Neural-network predictions for possibly hypothetical materials

With ML-DFT (r2SCAN), we obtain for the Ti3Sb–a-HfO2 interface (remark: a learned potential made the glass; this method failed a lab check) an effective work function of 3.54 eV.
Calculations on Pd2As on CdSe(0001) with ML-r2SCAN with HSE06 band edges (remark: this method failed a lab check) yield an electron barrier of 0.12 eV.
Calculations on a neutral O monovacancy in rhombohedral C2MgMnO6 in R-3, no. 148 (oxygen-rich environment) with ML-DFT (r2SCAN) yield a formation energy of 5.01 eV.
With ML-r2SCAN+rVV10 with HSE06 band edges, we obtain for the Pt3Sn(111)–monolayer molybdenum diselenide interface (remark: this method failed a lab check) an electron barrier of 0.82 eV.
With ML-r2SCAN+rVV10 with HSE06 band edges, we obtain for the orthorhombic yttrium monosilicide (001)/cubic lithium telluride (111) interface, coincidence cell 2 (remark: this method failed a lab check) an electron barrier of 0.95 eV.
Calculations on W on H-terminated diamond(110) with ML-DFT (r2SCAN) yield an interface energy of 2.69 J/m².
Calculations on the junction between sodium niobate and BiAl0.5Y0.5O3 grown on LaAlO3(001) with an ML model of a dielectric-dependent hybrid+SOC (remark: this method failed a lab check) yield an electron barrier from the first layer into the second of 0.89 eV.
Calculations on amorphous Al62La29Ti9 oxide with ML-DFT (r2SCAN) (remark: a learned potential made the glass) yield a static dielectric constant of 14.5.
With ML-DFT (r2SCAN), we obtain for rhombohedral Ba4Bi3S12Sr in R-3, no. 148 a formation energy of -1.35 eV per atom.
With ML-r2SCAN+rVV10, we obtain for amorphous GeAsSe (atomic ratio Ge:As:Se = 24:23:53) (remark: a learned potential made the glass) a formation energy of -0.11 eV/atom.
With ML-DFT (r2SCAN), we obtain for orthorhombic NbSnTa14 in Cmmm, no. 65 a shear modulus of 60 GPa.
With ML-HSE06+SOC, we obtain for the junction between Al0.75Ga0.25N and In0.1875Al0.5Ga0.3125N grown on Al0.1875Ga0.8125N(10−10) (remark: this method failed a lab check) an electron barrier from the first layer into the second of -0.82 eV.
With ML-DFT (r2SCAN), we obtain for the (10-11) surface of trigonal Ca2EuO3 in P-3m1, no. 164 a work function of 2.47 eV.
Calculations on K4AlSe3 in C2/m with ML-r2SCAN+rVV10 yield a mean electron effective mass of 0.50 electron masses.
With ML-r2SCAN+rVV10, we obtain for monoclinic Cd2GeSe3TeZn in Cm, no. 8 (remark: without LO-TO splitting) a highest zone-center phonon frequency of 219 cm⁻¹.
With ML-DFT (r2SCAN), we obtain for hexagonal Ca3Cu8Sn4 in P6_3mc, no. 186 a formation energy of -0.30 eV per atom.
Calculations on cubic CZr in Fm-3m, no. 225 with ML-DFT (r2SCAN) yield a plasma frequency of 3.25 eV.
With ML-r2SCAN, quasi-harmonic to first order, we obtain for hexagonal Hg6Pd4RhTe in P-6m2, no. 187 a mean linear thermal expansion at 300 K by r2SCAN of 18.3 10⁻⁶/K.
With ML-r2SCAN+rVV10 with HSE06 band edges, we obtain for cubic zinc sulfide (111)A grown on rhombohedral barium hexafluorosilicate (11-20) a valence offset (film less substrate) of 4.72 eV.
Calculations on the tetragonal copper dialuminide (110)/tetragonal magnesium fluoride (100) interface with ML-r2SCAN+rVV10 with HSE06 band edges (remark: this method failed a lab check) yield an electron barrier of 2.17 eV.
Calculations on monoclinic Hf4O11V4 in C2/m, no. 12 with ML-DFT (r2SCAN) yield a formation energy of -3.02 eV per atom.
Calculations on monoclinic AlCd2Mg3Sb7Si in C2, no. 5 with ML-r2SCAN+rVV10 yield a formation energy of -0.18 eV per atom.
Calculations on trigonal O6SeSrZr in P-31c, no. 163 with ML-DFT (r2SCAN) yield a mean electron effective mass of 0.85 electron masses.
Calculations on Sr6RhZn2 in P21/c with ML-DFT (r2SCAN) yield a plasma frequency of 1.85 eV.